K3Cs3AsPS6 in Imm2, orthorhombic
functional: ML-r²SCAN and r²SCAN+rVV10
static dielectric constant: 7

Gd3BiN4O16 in P-3
functional: ML-DFT-r2SCAN
static dielectric constant: 13

WO2Cl2·H2O in Pmn2_1, orthorhombic
functional: ML-r²SCAN and r²SCAN+rVV10
static dielectric constant: 7

Zn4CdSi5As10 in P2/m, monoclinic
functional: ML-r²SCANh
static dielectric constant: 12

Sn5SeS4 in Cmc21
functional: ML-DFT-r2SCAN
static dielectric constant: 27

HfGeO4 in I41/a
functional: ML-DFT-r2SCAN
static dielectric constant: 16

NaGaTiGeO6 in Cm
functional: ML-DFT-PBEsol
static dielectric constant: 18

MnFeCuF6 (manganese iron copper fluoride) in C2/m, monoclinic
functional: ML-r²SCAN+U and HSE06
static dielectric constant: 8

Mg3Te2I2 in Pmn21
functional: ML-r²SCAN+rVV10
static dielectric constant: 7

Nb2VO6 (niobium vanadium oxide) in Pbcn, orthorhombic
functional: ML-PBEsol+U
static dielectric constant: 26

potassium yttrium carbonate in C2/c, monoclinic
functional: ML-r²SCAN and HSE06
static dielectric constant: 7

RuInMnYbO7 in P-1, triclinic
functional: ML-r²SCAN+U and HSE06
static dielectric constant: 21

FrCaAlF6 in R3
functional: ML-DFT-r2SCAN
static dielectric constant: 7

Ni5TaSc6K3O21 in R-3m, rhombohedral
functional: ML-r²SCAN+U and HSE06
static dielectric constant: 15

PbB2O5 in Cmcm, orthorhombic
functional: ML-r²SCANh
static dielectric constant: 9

aluminum orthoborate in R-3c, rhombohedral
functional: ML-r²SCANh
static dielectric constant: 8

Tb3NbO7 (terbium niobium oxide) in Cmcm, orthorhombic
functional: ML-r²SCAN and r²SCAN+rVV10
static dielectric constant: 47

Mg2GeSiAs4 in I-4, tetragonal
functional: ML-r²SCAN and r²SCAN+rVV10
static dielectric constant: 11

Ba3Sr2CaTe6 (barium strontium calcium telluride) in C2/m, monoclinic
functional: ML-r²SCAN and r²SCAN+rVV10
static dielectric constant: 11

Zn3ScAlO6 (zinc scandium aluminum oxide) in R3m, rhombohedral
functional: ML-DFT-r2SCAN
static dielectric constant: 11

RaMgCr2O8 (radium magnesium chromium oxide) in P-3m1, trigonal
functional: ML-DFT-r2SCAN
static dielectric constant: 8

Li4BeH6 (lithium beryllium hydride) in Cc, monoclinic
functional: ML-DFT-r2SCAN
static dielectric constant: 8

Be2B2O5 in Fdd2, orthorhombic
functional: ML-DFT-r2SCAN
static dielectric constant: 5.7

SnLaCuS3 in P-1
functional: ML-DFT-r2SCAN
static dielectric constant: 29